Surrogate-model predictions for known or invented materials:

ML-r2SCAN+rVV10 gives a film of CdZnTe2(100) [P-4m2] [zincblende (110)] on YPt3(111) [Pm-3m] (remark: this method failed a lab check) an interfacial work of separation of 1.75 J/m².
ML-r2SCAN+rVV10 predicts that a film of V2AlC(0001) [P6_3/mmc] on GeS2(001) [P2_1/c] (remark: this method failed a lab check) has an interfacial work of separation of 3.20 J/m².